Estimates, from a fitted model

For each compound: ML-estimated band gap [eV]; ML-estimated bulk modulus [GPa]
LaClO3 6.1 55
O7Sn0.2Ti1.8Tm2 3.6 200
CuMgO2 1.7 130
PdNa2Se6P2 1.8 20
Nb6AsSb3Se25 1.1 27
ErLiS2 3.6 53
PtBa2N2 0.65 60
Lu0.48Pr0.52VO4 3.4 120
Y4Se3O4 1.9 90
BaTe7B2Al2 1.7 23
Fe4O3 1.5 140
Gd2Ga0.33Sb0.95P0.05O5 3.9 110
Co3Sr3C2I3O8 3.2 42
Li2Cd0.5Ni0.5SiO4 4.5 100
InAsS4 2.8 21
RbFe2BCl2S3 (R32) 2.5 24